ML estimates for possibly hypothetical materials (not calculations).

ML-HSE06 + SOC gives the AlSb0.0625P0.9375/Ge0.28125Si0.71875 heterojunction, strained to Al0.5Ga0.5As (001) (remark: this method failed a lab check) a ΔE_v (AlP0.9375Sb0.0625 relative to Si0.71875Ge0.28125) of -0.72 eV.